Estimates, from a fitted model

ML-estimated volume per atom [Å³/atom]
K<sub>3</sub>YbGe<sub>2</sub>O<sub>7</sub> is 15.9
H<sub>6</sub>NiN<sub>2</sub>Cl<sub>2</sub> is 10.8
SmTeClO<sub>4</sub> is 17.1
K<sub>4</sub>NaHf<sub>2</sub>SbO<sub>9</sub> is 15.1
Si<sub>8</sub>Pt<sub>11</sub> is 14.8
KAgSi2O5 is 15.0
tetragonal DyMgRh [I4/mmm, no. 139] is 21
CaMg3CoSi5O15 is 10.8
Cu<sub>3</sub>GeZnAs<sub>2</sub>O<sub>11</sub> is 12.0
monoclinic Ho<sub>2</sub>S<sub>2</sub>O [P2<sub>1</sub>/c, no. 14] is 19.1
PrAsS<sub>4</sub> is 24
Ba<sub>2</sub>SrHf<sub>2</sub>As<sub>2</sub>O<sub>12</sub> is 15.1
Co(GaS<sub>2</sub>)<sub>2</sub> is 19.9
Ba0.15Sr1.85ZnWO6 is 12.6
Gd2Ca3Cl2O5 is 16.8
Ca2AlN is 21
CsClO<sub>7</sub>Rb<sub>6</sub> is 23
Ba<sub>5</sub>Sn<sub>2</sub>As<sub>6</sub> is 32
CsWSeCl<sub>4</sub>F<sub>5</sub> is 23
KAsH<sub>3</sub>C<sub>2</sub>N<sub>3</sub>O<sub>4</sub> is 11.7
TlMgSeClO<sub>4</sub> is 17.3
Cs<sub>3</sub>Li<sub>3</sub>Te<sub>4</sub>H<sub>12</sub>O<sub>17</sub> is 13.6
K<sub>0.8</sub>Cs<sub>0.2</sub>NiC<sub>2</sub> is 22
F14I3O4 [C2/m] is 15.0